Machine-learning estimates, not calculations

zinc-blende cadmium(II) telluride, interstitial Ca diffusion, q = +2 by estimated r2SCAN meta-GGA => migration barrier 0.94 eV
Si2N2O (Cmc21), Cr migration by the interstitial mechanism, orthorhombic, charge +3 by ML-estimated r2SCAN meta-GGA => migration barrier 0.7 eV
4H-carborundum, interstitial Mn diffusion, q = +2 by ML-predicted HSE06 hybrid DFT => migration barrier 2.79 eV
CaF2 (Fm-3m), Pd migration by the interstitial mechanism, fluorite-type, charge +1 by ML-estimated HSE06 hybrid DFT => migration barrier 1.71 eV
orthorhombic yttrium(III) fluoride, interstitial Re diffusion, q = +1 by ML-estimated r2SCAN meta-GGA => migration barrier 1.59 eV
ZrO2 (P42/nmc), Ti migration by the interstitial mechanism, tetragonal, charge 0 by surrogate r2SCAN meta-GGA => migration barrier 2.13 eV
zircon-type hafnium(IV) silicate, interstitial Te diffusion, q = 0 by ML-r2SCAN meta-GGA => migration barrier 0.4 eV
rock-salt titanium(III) nitride, Sn–vacancy pair moving on the N sublattice by ML-predicted r2SCAN meta-GGA => migration barrier 4.07 eV
zinc-blende ZnSe, Te–vacancy pair moving on the Se sublattice, q = +2 by ML-predicted r2SCAN meta-GGA => migration barrier 1.82 eV
fluorite-type nickel disilicide, O–vacancy pair moving on the Ni sublattice by ML-r2SCAN meta-GGA => migration barrier 3.02 eV
zinc-blende indium monophosphide, interstitial Ar diffusion, q = +2 by estimated r2SCAN meta-GGA => migration barrier 1.37 eV
α-quartz silicon(IV) oxide, interstitial H diffusion, q = +1 by ML-HSE06 hybrid DFT => migration barrier 0.55 eV